Machine-learned estimates follow: all values approximate what the named method would give, and none is a calculation or measurement. Some random noise has been added.

Next is a defect pair of a copper interstitial defect and a substitutional lanthanum dopant in Ge, where estimated DFT-HSE06 puts the binding energy (positive if they attract) (between neutral defects) at 1.98 eV.
At the estimated DFT-HSE06 level, the complex binding energy (energy released on pairing) for neutral defects for a complex of substitutional vanadium on the Ce site and a Pd interstitial in ceria (CeO2) (Fm-3m, cubic) is about 3.0 eV.
Question: For Tl(0001) in contact with Mo2C(110) (ζ-Fe2N type) across an interface containing chromium at 14.2 atoms per nm² (remark: this method has passed no lab check, and failed one on pairs that react), what is the relaxed film-substrate work of separation in estimated r2SCAN+rVV10? Answer: 2.3 J/m².
As for the bismuth-on-Si substitution at an interface site in the TiPt3 (relaxed from COD 1539263)/Si(001) stack (remark: an idealized interface), the dopant segregation energy (best interface site relative to the semiconductor interior, negative if the interface is preferred) with estimated DFT-r2SCAN comes out at -0.4 eV.
